amorphous BLuO<sub>3</sub>/InAs interface
functional: ML-r2SCAN with hybrid band edges
remark: a learned potential made the glass; this method failed a lab check
electron barrier: 4.15 eV

MnSi<sub>4</sub>P<sub>5</sub> (P1, #1), temperature: 300
functional: ML-r²SCAN
mean lattice thermal conductivity with one isotope of each element at 300 K by the Boltzmann equation in r2SCAN: 28.5 W/(m K)

Zn<sub>3</sub>Se<sub>2</sub>S (Cc, #9), sulfur-on-zinc antisite defect
functional: ML-DD-RSH-CAM
remark: further charges may be stable
transition level above valence band (0/-1): 2.01 eV

LiMnO(PO4) (P-1)
functional: ML-r2SCAN+U
mean electron effective mass: 2.48 electron masses

film of rock-salt MgO(100) on cubic AlP(110)
functional: ML-r2SCAN+rVV10 with HSE06 band edges
valence offset (film less substrate): -2.00 eV

Lu<sub>2</sub>Ge<sub>2</sub>O<sub>7</sub> (P4<sub>3</sub>2<sub>1</sub>2, #96)
functional: ML-r²SCAN
electronic permittivity: 3.57

GaYN<sub>2</sub> (I-42d, #122)
functional: ML-r2SCAN+rVV10
formation energy: -1.11 eV per atom

VNi<sub>2</sub> on top of GaAs(110)
functional: ML-r2SCAN with HSE06 band edges
remark: this method failed a lab check
electron barrier: 0.50 eV

InAlY<sub>4</sub>N<sub>6</sub> (C2/m, #12)
functional: ML-r²SCAN
bulk modulus: 171 GPa

PtCa<sub>6</sub>Sb<sub>2</sub>N (Amm2, #38)
functional: ML-HSE
estimated band gap: 0.00 eV

Ca (Im-3m), dilute Mn solute
functional: ML-r²SCAN
heat of solution from its element: 0.73 eV

InAuSc (P6<sub>3</sub>/mmc, #194)
functional: ML-r²SCAN
estimated band gap: 0.00 eV

bilayer Th2AsI2
functional: ML-r2SCAN+rVV10
remark: this method failed a lab check
work of separation: 0.237 J/m²

SnPt<sub>5</sub> (Cmme, #67)
functional: ML-r²SCAN
plasma frequency: 3.85 eV

Na0.5Ag0.5TaO3/CaSnO3 on GdScO3(001)
functional: an ML model of a dielectric-dependent hybrid+SOC
remark: this method failed a lab check
electron barrier from the first layer into the second: 0.27 eV

Ca2Ni4BiSb3 (P-4m2)
functional: ML-r²SCAN
estimated band gap: 0.00 eV

Ba5Ti2NbPb3Cl4 (C2/m)
functional: ML-r²SCAN
formation energy: -1.35 eV per atom

Al3O5 (Immm), (010) surface
functional: ML-r²SCAN
surface energy: 1.15 J/m²

AuSr<sub>4</sub>Ge (C2/c, #15)
functional: ML-r²SCAN
estimated band gap: 0.00 eV

Ra3Ti2O7 (I4/mmm), interstitial Ti
functional: ML-DD-RSH-CAM
remark: further charges may be stable
transition level above valence band (+1/0): 4.21 eV

Ca<sub>3</sub>B<sub>8</sub>H<sub>2</sub>O<sub>17</sub> (Pnma, #62)
functional: ML-GW (G0W0@r2SCAN)
estimated band gap: 8.84 eV

In-doped Cu at 900 K
functional: ML-r²SCAN
free energy of segregation to grain boundaries: -0.54 eV

MgCu<sub>2</sub>SbSe<sub>4</sub>(102) surface (I-42m, #121)
functional: ML-r²SCAN
work function: 5.22 eV

β-Al<sub>1.25</sub>In<sub>0.5</sub>Ga<sub>0.25</sub>O<sub>3</sub>/β-Al<sub>0.75</sub>In<sub>0.25</sub>GaO<sub>3</sub> heterojunction on a (001) β-Al<sub>1.25</sub>In<sub>0.5</sub>Ga<sub>0.25</sub>O<sub>3</sub> substrate
functional: an ML model of a dielectric-dependent hybrid+SOC
remark: this method failed a lab check
hole barrier from the first layer into the second: -0.12 eV

Zr2S (P42/mnm), (101) surface
functional: ML-r²SCAN
surface energy: 1.45 J/m²

a-Ag<sub>27</sub>Te<sub>17</sub>S<sub>56</sub> (at.%)
functional: ML-r2SCAN with HSE06's shift
remark: a learned potential made the glass; this method failed a lab check
estimated Tauc gap: 0.79 eV

Pt<sub>2</sub>Pd(100) surface (Fd-3m, #227)
functional: ML-r²SCAN
surface energy: 1.93 J/m²

Ag(111)/MoO<sub>3</sub>(100) interface
functional: ML-r2SCAN+rVV10 with HSE06 band edges
electron barrier: 0.41 eV

β-Al<sub>0.75</sub>In<sub>0.25</sub>GaO<sub>3</sub>/β-Al<sub>1.25</sub>Ga<sub>0.75</sub>O<sub>3</sub> heterojunction on a (001) β-AlGaO<sub>3</sub> substrate
functional: an ML model of a dielectric-dependent hybrid+SOC
remark: this method failed a lab check
electron barrier from the first layer into the second: 0.79 eV

Fe<sub>28</sub>AlLa<sub>7</sub>Si<sub>20</sub>(0001) surface (P6<sub>3</sub>/mmc, #194)
functional: ML-r²SCAN
surface energy: 1.69 J/m²

C<sub>8</sub>H<sub>15</sub>NO<sub>6</sub> (P1, #1)
functional: ML-r²SCAN
electronic permittivity: 2.44

Ga<sub>17</sub>In<sub>2</sub>Tl<sub>4</sub>Si<sub>9</sub> (Amm2, #38), neutral gallium monovacancy, Ga-rich conditions
functional: ML-r²SCAN
formation energy: 0.38 eV